Within ML-r²SCAN shifted to the HSE06 gap, MoInO4Br (C2/m) is found to have a static index of refraction (electronic only) of 1.93.